La3COs in Pm-3m, (221) surface; ML-r2SCAN+rVV10; work function 2.5 eV
Sr₃Ni₂Al₇ in R3̄m, (101̄7) surface; ML-r2SCAN; work function 3.1 eV
TaRu₂Rh in P4/mmm, (111) surface; ML-r2SCAN; work function 4.8 eV
Sc2C in Fd-3m, (100) surface; ML-r2SCAN; work function 3.1 eV